Machine-learning estimates, not calculations

Task: estimate the ML-estimated r2SCAN+rVV10 result for a La(111)/Y2Si2O7(111) stack (remark: this method failed a lab check: a work of adhesion's change between two substrates).
Answer: work of separation 1.27 J/m²

Q: What does ML-estimated r2SCAN+rVV10 give for Pd3Sn(111) grown on FePd(001)?
A: The work of separation is 3.6 J/m².

Task: estimate the ML-estimated r2SCAN+rVV10 result for Mo2N(001) grown on Sr4As2O(001) (remark: this method failed a lab check: work of separation).
Answer: work of separation 1.18 J/m²

Q: What does ML-estimated r2SCAN+rVV10 give for I4/mmm Ba2ZnN2(101) on R-3m BaTiF6(01-12)?
A: The work of separation is 0.52 J/m².

Task: estimate the ML-estimated r2SCAN+rVV10 result for Ga(010) on CdF2(110) (fluorite structure) (remark: this method failed a lab check: a work of adhesion's change between two substrates).
Answer: work of separation 1.12 J/m²

Q: What does ML-estimated r2SCAN+rVV10 give for TiAl3(001) grown on Ni(111)?
A: The work of separation is 4.45 J/m².

Q: What does ML-estimated r2SCAN+rVV10 give for Immm RbO(011) on F-43m GaP(100)?
A: The work of separation is 0.46 J/m².

Q: What does ML-estimated r2SCAN+rVV10 give for NbO(100) grown on TiSi2(001) [Cmcm]?
A: The work of separation is 3.4 J/m².

Task: estimate the ML-estimated r2SCAN+rVV10 result for CrB(021) grown on Nb3B2(110).
Answer: work of separation 6.33 J/m²

Q: What does ML-estimated r2SCAN+rVV10 give for a Rh(111)/baddeleyite-structured ZrO2(111) stack (remark: this method failed a lab check: a work of adhesion's change between two substrates)?
A: The work of separation is 1.43 J/m².

Task: estimate the ML-estimated r2SCAN+rVV10 result for hexagonal NbN(10-11) grown on body-centered cubic W(100).
Answer: work of separation 4.27 J/m²

Q: What does ML-estimated r2SCAN+rVV10 give for P4/nmm SrHBr(001) on I4/mmm Ba2ZrO4(110)?
A: The work of separation is 0.32 J/m².

Q: What does ML-estimated r2SCAN+rVV10 give for Pbam PbZrO3(100) on Fddd Sc2Te3(001)?
A: The work of separation is 0.67 J/m².

Task: estimate the ML-estimated r2SCAN+rVV10 result for Re(10-10) grown on SrF2(110) (remark: this method failed a lab check: work of separation).
Answer: work of separation 0.62 J/m²

Q: What does ML-estimated r2SCAN+rVV10 give for MnIr(101) grown on ScSi(001)?
A: The work of separation is 3.31 J/m².

Q: What does ML-estimated r2SCAN+rVV10 give for an Al3Sc(111)/Ta2O5(110) stack (remark: this method failed a lab check: a work of adhesion's change between two substrates)?
A: The work of separation is 1.35 J/m².

Q: What does ML-estimated r2SCAN+rVV10 give for K2PtCl4(201) grown on K2PtS2(011)?
A: The work of separation is 0.27 J/m².

Task: estimate the ML-estimated r2SCAN+rVV10 result for A15 W(110) grown on V3Sb(110).
Answer: work of separation 6.52 J/m²

Q: What does ML-estimated r2SCAN+rVV10 give for YZn(100) grown on Ta(100)?
A: The work of separation is 3.49 J/m².

Q: What does ML-estimated r2SCAN+rVV10 give for Pnma CaTiO3(100) on F-43m NbRuSb(110)?
A: The work of separation is 1.55 J/m².

Task: estimate the ML-estimated r2SCAN+rVV10 result for Cu(100) grown on Cs2PbCl6(111) (remark: this method failed a lab check: work of separation).
Answer: work of separation 1.55 J/m²

Q: What does ML-estimated r2SCAN+rVV10 give for NbIr3(100) grown on Nb3Sn(100)?
A: The work of separation is 5.46 J/m².

Task: estimate the ML-estimated r2SCAN+rVV10 result for I4/mcm Ba3TiS5(001) on Im-3 IrP3(100).
Answer: work of separation 1.23 J/m²

Q: What does ML-estimated r2SCAN+rVV10 give for I4/mcm V5Si3(110) on Pmmn RuB2(110)?
A: The work of separation is 4.88 J/m².